Within ML-DFT (r2SCAN), (Yb,Li)Ox-inserted amorphous SiO₂/HfO₂ (inserted cations: 75% Yb, 25% Li) (remark: a learned potential made the glass; this method failed a lab check; the HfO2 is largely crystalline) is found to have a Vth shift of -0.505 V.

the junction between PbHf₀.₅Ge₀.₅O₃ and NaTa₀.₂₅Sb₀.₇₅O₃ grown on NaTa₀.₅Sb₀.₅O₃(001) was studied in an ML model of a dielectric-dependent hybrid with spin–orbit coupling (remark: this method failed a lab check), where its VBO (PbHf₀.₅Ge₀.₅O₃ relative to NaTa₀.₂₅Sb₀.₇₅O₃) equals 1.70 eV.

Within ML-r2SCAN with HSE06 band edges, an Al-on-Mg substitution in Ba₂MgWO₆ (Fm3̄m) (optimal growth conditions for forming the defect) (remark: further charges may be stable) is found to have a defect formation energy at mid-gap of -0.83 eV.

RbSmSe₂(0001) (R3̄m) covered by YMg(100) (Pm3̄m) was studied in ML-r2SCAN+rVV10 with HSE06 band edges (remark: this method failed a lab check; 4f levels left out), where its n-type SBH equals 2.29 eV.

ZnTiNb₂O₈ (P2) was studied in ML-DFT (r2SCAN), where its ε∞ equals 5.64.

The (100) surface plane of LuCu₆Ta₇O₂₂ (C2) (from the bulk band edges) was studied in ML-DFT (r2SCAN), where its ionization energy equals 5.56 eV.

Within ML-r2SCAN+rVV10, BaPd₂As (I4̄2d) is found to have a shear modulus G of 19.0 GPa.

non-crystalline GeSeS (atomic ratio Ge:Se:S = 30:47:23) was studied in ML-r2SCAN+rVV10 (remark: a learned potential made the glass), where its Young's modulus E equals 14.4 GPa.

The (001) surface of LuCrN (P42/mmc) was studied in ML-DFT (r2SCAN), where its surface energy σ equals 1.80 J m⁻².

non-crystalline GeAsTeS (atomic ratio Ge:As:Te:S = 32:25:30:13) was studied in ML-r2SCAN with HSE06's shift (remark: a learned potential made the glass; this method failed a lab check), where its predicted Tauc gap equals 0.63 eV.

Se₉Ru₃O (P3̄m1) was studied in ML-DFT (r2SCAN), where its bulk modulus B0 equals 72 GPa.

Within ML-r2SCAN+rVV10, amorphous Al65La35 oxynitride with 45% N (remark: a learned potential made the glass) is found to have a Young's modulus E of 120 GPa.